At the ML-r²SCAN+rVV10 level, AlPSe₂O₂ (space group P222, no. 16) shows an effective hole mass of 1.22 m_0.
According to ML-r²SCAN with HSE06 band edges, a Hf-on-K antisite defect (Hf_K) in K₂ZnHfSeS₃ (space group Cm, no. 8) (remark: further charges may be stable) has a (0/-1) charge transition level above the VBM of 2.22 eV.